BaZr$_5$O$_{11}$ [P2$_1$/c] / ML-r²SCAN / elastic constant (C13) 102 GPa
YPd$_2$GaSi [P4/nmm] / ML-r²SCAN / elastic constant (C13) 120 GPa